Machine-learning estimates, not calculations

When P212121 BeO2H2(001)/P42/mnm magnesium tantalate (100) is calculated with estimated r2SCAN+rVV10, the separation work is 1.19 J m⁻².